Machine-learning estimates, not calculations

With ML-r2SCAN+rVV10, we obtain for Ir4Si5(001) deposited on indium(101) a W_sep of 2.02 J m⁻².
Calculations on P63/mmc Ti3AlC2(0001) on Fm-3m AgBr(110) with ML-r2SCAN+rVV10 (remark: this method failed a lab check: work of separation) yield a W_sep of 2.54 J m⁻².
With ML-r2SCAN+rVV10, we obtain for P2/c ScNbO4(010) on F-43m CdTe(110) a W_sep of 0.33 J m⁻².
With ML-r2SCAN+rVV10, we obtain for Ta3B2(100) deposited on gold(110) a W_sep of 3.86 J m⁻².
With ML-r2SCAN+rVV10, we obtain for calcium metaantimonate (10-11) deposited on potassium cuprate(III) (010) a W_sep of 0.33 J m⁻².
With ML-r2SCAN+rVV10, we obtain for CuPd(110) deposited on BaO-ended barium stannate (001) (remark: this method failed a lab check: a work of adhesion's change between two substrates) a W_sep of 0.9 J m⁻².
With ML-r2SCAN+rVV10, we obtain for Ti5Se4(110) deposited on Ta3B2(111) a W_sep of 2.59 J m⁻².
With ML-r2SCAN+rVV10, we obtain for YPt3(110) deposited on niobium ditelluride (20-1) a W_sep of 1.88 J m⁻².
With ML-r2SCAN+rVV10, we obtain for Co2MnGe(110) deposited on copper gallium diselenide (101) (remark: this method failed a lab check: work of separation) a W_sep of 1.64 J m⁻².
With ML-r2SCAN+rVV10, we obtain for lead zirconate (011) deposited on bismuth oxytelluride (112) a W_sep of 0.69 J m⁻².
Calculations on dinickel germanide (001) deposited on ruthenium(10-10) with ML-r2SCAN+rVV10 yield a W_sep of 4.34 J m⁻².
Calculations on niobium monoboride (001) deposited on magnesium(10-11) with ML-r2SCAN+rVV10 yield a W_sep of 2.46 J m⁻².
Calculations on Ccce AuSn4(010) on Fm-3m SnTe(110) with ML-r2SCAN+rVV10 (remark: this method failed a lab check: work of separation) yield a W_sep of 0.55 J m⁻².
Calculations on strontium peroxide (001) deposited on platinum diphosphide (100) with ML-r2SCAN+rVV10 yield a W_sep of 1.69 J m⁻².
With ML-r2SCAN+rVV10, we obtain for Fd-3m LuIr2(100) on Pm-3m LaSn3(100) a W_sep of 2.89 J m⁻².
With ML-r2SCAN+rVV10, we obtain for Pnma Ir2Si(010) on Fm-3m SrO(100) (remark: this method failed a lab check: work of separation) a W_sep of 1.19 J m⁻².